Task: estimate the ML-r2SCAN with HSE06's shift result for amorphous Ga14Te76S10 (remark: a learned potential made the glass; this method failed a lab check).
Answer: predicted optical band gap (Tauc) 0.62 eV

Task: estimate the ML-r2SCAN with HSE06 band edges result for the N vacancy in orthorhombic Ba2GaPN4 (Pmn21) (remark: further charges may be stable).
Answer: acceptor ionization energy (0/1-) 1.96 eV

Task: estimate the ML-r2SCAN result for amorphous Hf46Zr37Y17 oxide (remark: a learned potential made the glass).
Answer: static k value 21.1

Task: estimate the ML-HSE06 result for rhombohedral Ca2MnNpO6 (R-3).
Answer: predicted energy gap 1.97 eV

Q: What does ML-r2SCAN give for La3Si (Cmcm)?
A: The formation energy from the elements is -0.43 eV per atom.

Task: estimate the ML-r2SCAN+U result for orthorhombic MnGe3O8 (Immm).
Answer: average linear thermal expansivity at T = 300 K 5.1 10⁻⁶/K

Task: estimate the ML-r2SCAN+rVV10 result for amorphous Ge38Zr18Sb22Te22 (remark: a learned potential made the glass).
Answer: Young's modulus E 48.8 GPa

Q: What does ML-r2SCAN+rVV10 give for amorphous Ge80As20 (at.%) (remark: a learned potential made the glass)?
A: The Young's modulus E is 66 GPa.

Q: What does ML-HSE06 give for CaHf5TiZrCo7In8 (R3m)?
A: The predicted energy gap is 0.00 eV.

Task: estimate the ML-r2SCAN+rVV10 result for monoclinic AlTaMoO6 (P21/c).
Answer: elastic shear modulus 121 GPa

Task: estimate the ML-r2SCAN+rVV10 with HSE06 band edges result for Fm-3m InTe(111) on F-43m BeSe(110) (remark: this method failed a lab check).
Answer: n-type barrier height 1.44 eV

Task: estimate the ML-r2SCAN+rVV10 result for orthorhombic Zn3AlAs3 (C2221).
Answer: predicted energy gap 0.65 eV

Task: estimate the ML-r2SCAN result for amorphous 31.6Ta2O5·50MgO·10.5SiO2·7.9TiO2 (remark: a learned potential made the glass).
Answer: predicted bandgap with tail states 3.60 eV

Task: estimate the ML-r2SCAN result for cubic Be5Ga2Fe4Co7 (Pm-3m).
Answer: plasma energy ħω_p 4.35 eV

Task: estimate the ML-r2SCAN+rVV10 with HSE06 band edges result for Fm-3m BaF2(110) deposited on C2 BaTi2O5(10-1).
Answer: valence band offset of BaF2 with respect to BaTi2O5 -2.88 eV

Q: What does ML-r2SCAN give for tetragonal Zr3Ge4Se2S10 (I-42m)?
A: The ion-clamped dielectric constant (r²SCAN) is 7.53.

Q: What does ML-r2SCAN+rVV10 with HSE06 band edges give for a P63/mmc Ti2AlN(0001) contact to P2/c GdTaO4(010) (remark: this method failed a lab check; 4f levels left out)?
A: The n-type barrier height is 1.09 eV.

Task: estimate the ML-r2SCAN result for tetragonal Hf4PdAu (P4/mmm).
Answer: formation energy from the elements -0.48 eV per atom

Task: estimate the ML-r2SCAN result for triclinic Li3Ga(BO3)2 (P1).
Answer: elastic shear modulus 40.2 GPa

Q: What does ML-r2SCAN+U give for the (11-20) facet of hexagonal MnCr2O7 (P63/m)?
A: The surface energy is 0.31 J/m².

Q: What does ML-LDA give for the (211) surface of Ra3RuO7 (P4/mbm)?
A: The work function is 4.82 eV.

Task: estimate the ML-r2SCAN result for monoclinic Sr3CrFe2O9 (Cm) (remark: without LO-TO splitting).
Answer: ω_max(Γ) 784 cm⁻¹

Q: What does ML-r2SCAN give for the neutral O vacancy in rhombohedral Al9ZnGa2O18 (R3) (oxygen-rich environment)?
A: The formation energy E_f is 0.32 eV.

Task: estimate the ML-HSE06 result for monoclinic Cu2Al2TeSe3 (C2).
Answer: electronic part of the relative permittivity (εel) 6.68